We used a machine-learned model to estimate what the named method would give for every value below; these are not calculations or measurements. Some random noise has been added.

Within estimated r2SCAN+rVV10, the film-substrate work of separation (including relaxation, with the impurity remaining on the surface where it is more stable) for the tungsten(110)/anti-CdI2-structured tantalum hemicarbide (01-11) interface with H at 3/4 monolayer coverage (remark: this method has passed no lab check, and failed one on pairs that react) comes to about 3.34 J m⁻².
The estimated DFT-r2SCAN data give the interfacial work of separation for sodium(110)/TaN-terminated tantalum nitride (0001) (ε-TaN type) with 7.5 S atoms per square nanometre between film and substrate (remark: not checked against measurements) as 1.9 J m⁻².
The work of separation after relaxation for an interface holding O impurities at 1.3e15 cm⁻² between thallium(0001) and B-terminated aluminium diboride-structured tantalum diboride (0001) (remark: not checked against measurements), according to estimated DFT-r2SCAN, is 0.6 J m⁻².
The short answer is that the estimated DFT-r2SCAN work of separation after relaxation for aluminum(001) bonded to C40-structured tantalum disilicide (0001) with 8.1 atoms of S per square nanometre in between (remark: not checked against measurements) is 0.8 J m⁻².
For the rhodium(111)-on-β-YF3-structured yttrium fluoride (010) interface carrying B impurities at 1.3e15 cm⁻² (remark: not checked against measurements), the work of adhesion (energy per area to part the interface into relaxed surfaces, leaving the impurity where the energy is lower) at the estimated DFT-r2SCAN level of theory is 0.1 J m⁻².
Turning to the niobium(110)/scheelite-structured YLF(101) junction incorporating Cl at a coverage of 1 ML (remark: not checked against measurements), the estimated DFT-r2SCAN relaxed work of separation (cost per unit area of detaching the film, with the impurity on the more favourable face) amounts to about 0.06 J m⁻².
System: a layer of nickel monoaluminide (110) on a substrate of aluminium diboride-structured yttrium diboride (10-11) with H impurities at 1.3e15 cm⁻² sandwiched between them (remark: not checked against measurements); functional: estimated DFT-r2SCAN; film-substrate work of separation (including relaxation, with the impurity remaining on the surface where it is more stable): about 0.7 J m⁻².
